| Compound | Theory | Remark | Young's modulus [GPa] |
|---|---|---|---|
| amorphous Si44B40Hf16 oxynitride with 30% N | ML-r2SCAN+rVV10 | a learned potential made the glass | 90 |
| amorphous Y2O3-HfO2-Al2O3 (molar ratio 42.3:54:3.6) | ML-r2SCAN+rVV10 | a learned potential made the glass | 126 |
| amorphous GeO2/SiO2-doped TiO2 (16 mol% GeO2 and 5 mol% SiO2) | ML-r2SCAN+rVV10 | a learned potential made the glass | 106 |
| amorphous SiO2-TiO2 (27 mol% TiO2, balance SiO2) | ML-r2SCAN+rVV10 | a learned potential made the glass | 63 |
| amorphous P51Co27Ti22 oxide | ML-r2SCAN+rVV10 | a learned potential made the glass | 65 |
| amorphous Fe87La13 | ML-DFT-r2SCAN | a learned potential made the glass; the modulus is about 15% above a fully relaxed glass's | 91 |
| amorphous HfO2-SrO-SiO2 (molar ratio 72:14:14) | ML-r2SCAN+rVV10 | a learned potential made the glass | 116 |
| amorphous Al52Zr24Mg24 oxide | ML-r2SCAN+rVV10 | a learned potential made the glass | 138 |
| amorphous GeO2-SiO2-Al2O3 (molar ratio 51.5:45.4:3.1) | ML-r2SCAN+rVV10 | a learned potential made the glass | 55 |
| amorphous Fe91P9 | ML-DFT-r2SCAN | a learned potential made the glass; the modulus is about 15% above a fully relaxed glass's | 145 |
| amorphous W20Ga17Te63 | ML-r2SCAN+rVV10 | a learned potential made the glass | 31.1 |
| amorphous In2O3-Ga2O3-HfO2 (molar ratio 45.6:29.8:24.6) | ML-r2SCAN+rVV10 | a learned potential made the glass | 115 |
| amorphous Si34Co27Hf22B17 | ML-DFT-r2SCAN | a learned potential made the glass; the modulus is about 15% above a fully relaxed glass's | 182 |
| amorphous Si0.55Al0.24B0.21O1.62N0.1 | ML-r2SCAN+rVV10 | a learned potential made the glass | 71 |
| amorphous S31Si26Te43 | ML-r2SCAN+rVV10 | a learned potential made the glass | 13.9 |
| amorphous Si0.83La0.14Al0.03O1.3N0.41 | ML-r2SCAN+rVV10 | a learned potential made the glass | 99 |